Si<sub>14</sub>SPd (#65) was studied in ML-DFT (r2SCAN), where its absorption of a small sphere in water (400 to 700 nm) equals 5.5 μm²/μm³.
Within ML-DFT (r2SCAN), ZrNb<sub>2</sub>MnFe<sub>4</sub> intermetallic (#160) is found to have an absorption of a small sphere in water (400 to 700 nm) of 11 μm²/μm³.
Within ML-DFT (r2SCAN), Sn5In3Ti (P63/mcm) is found to have an absorption of a small sphere in water (400 to 700 nm) of 7.8 μm²/μm³.
Within ML-DFT (r2SCAN), HfMg2Zr6Mn9Nb4 (R3m) is found to have an absorption of a small sphere in water (400 to 700 nm) of 14 μm²/μm³.
Within ML-DFT (r2SCAN), Zr<sub>4</sub>GaV<sub>7</sub> intermetallic (#119) is found to have an absorption of a small sphere in water (400 to 700 nm) of 12 μm²/μm³.
Yb<sub>3</sub>Nd<sub>3</sub>Ti<sub>4</sub>AgS<sub>17</sub> (#65) was studied in ML-DFT (r2SCAN), where its absorption of a small sphere in water (400 to 700 nm) equals 7.3 μm²/μm³.
Ca<sub>2</sub>Ni<sub>9</sub>Te<sub>16</sub>H<sub>2</sub> (#186) was studied in ML-r²SCAN+rVV10, where its absorption of a small sphere in water (400 to 700 nm) equals 19 μm²/μm³.
barium zinc nitride (Ba<sub>6</sub>Zn<sub>2</sub>N) (#14) was studied in ML-DFT (r2SCAN), where its absorption of a small sphere in water (400 to 700 nm) equals 36 μm²/μm³.
Within ML-DFT (r2SCAN), dysprosium gold selenide (DyAuSe) (#186) is found to have an absorption of a small sphere in water (400 to 700 nm) of 14 μm²/μm³.
Zr<sub>2</sub>PdAl<sub>2</sub> intermetallic (#127) was studied in ML-DFT (r2SCAN), where its absorption of a small sphere in water (400 to 700 nm) equals 14 μm²/μm³.
Within ML-DFT (r2SCAN), La<sub>4</sub>Co<sub>2</sub>Ni intermetallic (#122) is found to have an absorption of a small sphere in water (400 to 700 nm) of 13 μm²/μm³.
titanium rhodium antimonide (Ti<sub>2</sub>RhSb) (#65) was studied in ML-DFT (r2SCAN), where its absorption of a small sphere in water (400 to 700 nm) equals 13 μm²/μm³.
Within ML-DFT (r2SCAN), nickel platinum arsenide (Ni<sub>3</sub>Pt<sub>2</sub>As<sub>2</sub>) (#12) is found to have an absorption of a small sphere in water (400 to 700 nm) of 16 μm²/μm³.
Within ML-DFT (r2SCAN), Ca3PdSi3Cd2 (P-62m) is found to have an absorption of a small sphere in water (400 to 700 nm) of 14 μm²/μm³.
Within ML-DFT (r2SCAN), LaCe<sub>3</sub>Bi<sub>2</sub>Sb<sub>3</sub>O<sub>6</sub> (#107) is found to have an absorption of a small sphere in water (400 to 700 nm) of 18 μm²/μm³.
Within ML-DFT (r2SCAN), Sc<sub>4</sub>ZrV intermetallic (#65) is found to have an absorption of a small sphere in water (400 to 700 nm) of 17 μm²/μm³.
V<sub>3</sub>Ru<sub>4</sub>Zn<sub>4</sub> intermetallic (#71) was studied in ML-DFT (r2SCAN), where its absorption of a small sphere in water (400 to 700 nm) equals 8.0 μm²/μm³.
TiIr<sub>9</sub>Ga<sub>2</sub> intermetallic (#123) was studied in ML-DFT (r2SCAN), where its absorption of a small sphere in water (400 to 700 nm) equals 8.5 μm²/μm³.
Within ML-DFT (r2SCAN), Sr<sub>2</sub>LaGa<sub>12</sub>Ag<sub>24</sub> intermetallic (#139) is found to have an absorption of a small sphere in water (400 to 700 nm) of 19 μm²/μm³.
Within ML-DFT (r2SCAN), platinum silver boride (Pt<sub>2</sub>Ag<sub>2</sub>B) (#127) is found to have an absorption of a small sphere in water (400 to 700 nm) of 16 μm²/μm³.
Within ML-DFT (r2SCAN), Y4NiPd2Ga (R-3m) is found to have an absorption of a small sphere in water (400 to 700 nm) of 24 μm²/μm³.
CaGa<sub>4</sub> intermetallic (#139) was studied in ML-DFT (r2SCAN), where its absorption of a small sphere in water (400 to 700 nm) equals 9 μm²/μm³.
ordered Mg<sub>0.5</sub>Zn<sub>1.5</sub>CuGe (#156) was studied in ML-DFT (r2SCAN), where its absorption of a small sphere in water (400 to 700 nm) equals 9 μm²/μm³.
CsPt<sub>4</sub>Al<sub>4</sub> intermetallic (#160) was studied in ML-DFT (r2SCAN), where its absorption of a small sphere in water (400 to 700 nm) equals 25 μm²/μm³.